Approximate values from a learned model for possibly hypothetical materials (not simulated directly):

| Compound | Space group | Case | Method | Surface energy γ [J/m²] |
|---|---|---|---|---|
| Ca2La7Ni3N9 | C2/m | (010) facet | ML-r2SCAN | 0.91 |
| Ti2AgZn3 | P4/mmm | (103) surface | ML-PBEsol | 1.68 |
| Pt3In2Sb2 | R-3m | (11-20) facet | ML-r2SCAN+rVV10 | 0.97 |
| Ba6AuN2 | C2/m | (20-3) surface | ML-r2SCAN | 0.26 |
| LaSi2 | P-3m1 | (10-11) facet | ML-r2SCAN | 0.74 |
| RhSbS | P2_1/c | (100) facet | ML-r2SCAN | 0.93 |
| TiHf2N4 | C2/m | (001) facet | ML-r2SCAN | 1.21 |
| Be2Sn2As3P | C2 | (101) facet | ML-r2SCAN | 0.92 |